According to ML-DFT (r2SCAN), BaCa₂Zn (P4/mmm) has an estimated energy gap of 0.00 eV.